Neural-network predictions for materials that may not exist

We ran ML-HSE06 on RbNaNdTaS5 (space group P4/nmm) and found that its reflectance below the gap is 0.129.
We ran ML-HSE06 on cubic SrCu3O4 (space group Pm-3n) and found that its reflectance below the gap is 0.168.
We ran ML-HSE06 on monoclinic La2TaON3 (space group Pc) and found that its reflectance below the gap is 0.208.
When trigonal LaPdSbO6 (space group P312) is calculated with ML-r²SCAN, the reflectance below the gap is 0.145.
When La3AlO6 (space group Cmc21) is calculated with ML-HSE06, the reflectance below the gap is 0.097.
We ran ML-HSE06 on monoclinic Mn(SCSe)2 (space group C2/m) and found that its reflectance below the gap is 0.179.
We ran ML-HSE06 on BiInGeO5 (space group C2/c) and found that its reflectance below the gap is 0.122.
We ran ML-HSE06 on trigonal BeZn2As2 (space group P-3m1) and found that its reflectance below the gap is 0.321.
We ran ML-r²SCAN on Ta2Pt3S8 (space group Pbam) and found that its reflectance below the gap is 0.284.
We ran ML-r2SCAN and HSE06 on monoclinic Ba2AgMoO6 (space group C2/m) and found that its reflectance below the gap is 0.189.
We ran ML-HSE06 on Sr3ErIrO6 (space group R-3c) and found that its reflectance below the gap is 0.117.
When Ca2PdO4 (space group Pbam) is calculated with ML-HSE06, the reflectance below the gap is 0.149.
We ran ML-HSE06 on trigonal Al2GaCu3S6 (space group P3m1) and found that its reflectance below the gap is 0.177.
We ran ML-HSE06 on monoclinic Hg3Se2S (space group Cc) and found that its reflectance below the gap is 0.268.
When BaNi2(AsO4)2 (space group P21/c) is calculated with ML-r2SCAN+U and HSE06, the reflectance below the gap is 0.082.
When KZnF3 (space group Pm-3m) is calculated with ML-HSE06, the reflectance below the gap is 0.0368.